| Compound | Theory | Remark | Schottky barrier to the conduction band [eV] |
|---|---|---|---|
| fluorite-type NiSi₂(110) deposited on X₁-La₂SiO₅(010) | ML-r2SCAN+rVV10 with HSE06 band edges | this method failed a lab check | 2.63 |
| L10 MnPt(110) deposited on cubic AlAs(110), lattice match 3 | ML-r2SCAN+rVV10 with HSE06 band edges | this method failed a lab check | 0.83 |
| hexagonal Sr(10-10) deposited on cubic AlAs(110) | ML-r2SCAN+rVV10 with HSE06 band edges | this method failed a lab check | 0.68 |
| tetragonal TaO₂(100) deposited on cubic ZnSe(111)A | ML-r2SCAN+rVV10 with HSE06 band edges | this method failed a lab check | 0.71 |